compound & method & valence band offset of the film with respect to the substrate [eV] \\
\hline
tetragonal HgCdTe$_{2}$(112) [zincblende (110)]/TiO$_{2}$(101) (I4$_{1}$/amd) junction & ML-r2SCAN+rVV10 with HSE06 band edges & 3.1 \\
chalcopyrite AgInTe$_{2}$(110)/tetragonal BaTiO$_{3}$(110) junction & ML-r2SCAN+rVV10 with HSE06 band edges & 2.6 \\
cubic PbSe(110)/orthorhombic OsAs$_{2}$(010) junction & ML-r2SCAN+rVV10 with HSE06 band edges & 0.5 \\
trigonal ZrS$_{2}$(0001)/cubic SrF$_{2}$(111) junction & ML-r2SCAN+rVV10 with HSE06 band edges & 2.5 \\
rock-salt LiF(100)/pyrochlore Ca$_{2}$Ta$_{2}$O$_{7}$(100) junction & ML-r2SCAN+rVV10 with HSE06 band edges & -4.2 \\
cubic CdS(110)/cubic ZrO$_{2}$(111) junction & ML-r2SCAN+rVV10 with HSE06 band edges & 1.5 \\
Fm-3m Rb2Te(110) on F-43m BN(110), fit 2 & ML-r2SCAN+rVV10 with HSE06 band edges & 1.9 \\
emplectite BiCuS$_{2}$(001)/tetragonal Sr$_{4}$P$_{2}$O(101) junction & ML-r2SCAN+rVV10 with HSE06 band edges & -0.8 \\
I4mm Pb2ZrTiO6(110) [perovskite (100)] on Pnnm FeAs2(101) & ML-r2SCAN+rVV10 with HSE06 band edges & -1.7 \\
cubic SrTe(100)/orthorhombic PdS$_{2}$(001) junction & ML-r2SCAN+rVV10 with HSE06 band edges & 0.3 \\
Pnma LaScO3(100) on I-42d CuGaS2(101) & ML-r2SCAN+rVV10 with HSE06 band edges & -2.3 \\
Cu2ZnGeS4 (001) (I-42m) grown on GaAs (110) (F-43m) & ML-r2SCAN+rVV10 with HSE06 band edges & 0.1 \\